ML estimates

We ran ML-RPBE on the (110) surface of TmRuGa<sub>3</sub> (space group Pm-3m, No. 221) and found that its nitrogen adsorption energy calculated with the RPBE functional is -0.46 eV.
When the (001) surface of MgPtRh (space group Cmm2, No. 35) is calculated with ML-r2SCAN meta-GGA, the E<sub>surf</sub> is 1.76 J m⁻².
We ran ML-r2SCAN meta-GGA on YAg<sub>6</sub>F<sub>12</sub> (space group R-3, No. 148) and found that its shear modulus G is 11.4 GPa.
We ran ML-r2SCAN meta-GGA on Cs3GeSb3Mo3O17 (space group P-1) (remark: without LO-TO splitting) and found that its maximum zone-center phonon frequency (no LO-TO splitting) is 962 cm-1.